Properties predicted by machine learning for known or invented materials (not calculations)

[ML-r2SCAN+rVV10] F-43m GaN(110) on Fm-3m KBr(100) (remark: this method failed a lab check): separation work = 0.45 J/m^2
[ML-r2SCAN+rVV10] silicon(111)/Ag₂BaSnSe₄(010) interface (remark: this method failed a lab check): separation work = 1.48 J/m^2
[ML-r2SCAN+rVV10] nickel subsulfide (011̄2)/SrNb₄O₆(001) interface (remark: this method failed a lab check): separation work = 1.60 J/m^2
[ML-r2SCAN+rVV10] dinickel germanide (001)/lanthanum tristannide (100) interface (remark: this method failed a lab check): separation work = 2.58 J/m^2
[ML-r2SCAN+rVV10] SrHg(110)/lithium(110) interface (remark: this method failed a lab check): separation work = 1.12 J/m^2
[ML-r2SCAN+rVV10] tantalum dioxide (100)/tungsten carbide (101̄0) interface, fit 3 (remark: this method failed a lab check): separation work = 2.85 J/m^2
[ML-r2SCAN+rVV10] Im-3m Mo(111) on P63mc AlN(11-20), fit 2 (remark: this method failed a lab check): separation work = 2.43 J/m^2
[ML-r2SCAN+rVV10] silicon disulfide (100)/Ba₃P₂O₈(0001) interface (remark: this method failed a lab check): separation work = 0.19 J/m^2